Within ML-HSE, O$_3$PdSr$_2$ [Immm, orthorhombic] is found to have an electronic contribution to the dielectric constant of 4.45.
Within ML-r²SCAN, Ni2BPN4 [Pc] is found to have a modulus of rigidity of 143 GPa.